Surrogate-model predictions

Q: What does ML-estimated HSE06 give for the V_Hf-Be_i pair in polar orthorhombic HfO2?
A: The binding energy associated with v_Hf(-2) + Be_i(+2) → v_Hf–Be_i(0) is 2.97 eV.

Q: What does surrogate HSE06 give for the nearest-neighbour configuration of Mn at an interstitial site and Sc substituting for Zr in m-ZrO2 (remark: shallow levels aren't counted)?
A: The ε(-1/-2) − E_V is 4.81 eV.

Task: estimate the surrogate r2SCAN result for Cr(C) diffusing via V(C) carrying total charge +2 in 4H-SiC.
Answer: kinetic barrier to long-range diffusion 4.63 eV

Task: estimate the ML-estimated HSE06 result for the F_O-F_i complex in monoclinic Ga2O3.
Answer: binding energy (positive if they attract) (F_O(+1) + F_i(0) → F_O–F_i(+1)) 0.3 eV

Task: estimate the ML-estimated HSE06 result for a nearest-neighbor pair of a Ga_O substitution and fluorine on the oxygen site in wurtzite ZnO (P63mc) (remark: shallow levels aren't counted).
Answer: +4/+2 thermodynamic level below the CBM 2 eV

Task: estimate the ML-predicted HSE result for a substitutional copper impurity at the gallium site next to vanadium in an interstitial position in wurtzite GaN (P63mc).
Answer: binding energy (positive if they attract) (Fermi level at mid-gap) 3.32 eV